| Formula | Space group | Case | Functional | Remark | Result |
|---|---|---|---|---|---|
| ML ZrSe$_3$ supported on Pb (111) | - | - | ML-r²SCAN+rVV10 | - | unrelaxed work of separation W$_{sep}$ 0.75 J m-2 |
| amorphous Cr51In49 oxide | - | - | ML-r²SCAN+rVV10 | a learned potential made the glass | mass per unit volume 5.53 g/cm^3 |
| orthorhombic CaYSi$_2$ (calcium yttrium silicide) | Amm2 | - | ML-DFT (PBEsol) | - | room-temperature resistivity 36.4 μΩ cm |
| monoclinic PtSnCe$_2$Ra$_2$S$_{10}$ | C2/m | vacancy on the Sn sublattice | ML-HSE06 hybrid DFT | further charges may be stable | ε(1-/0) − E$_v$ 1.12 eV |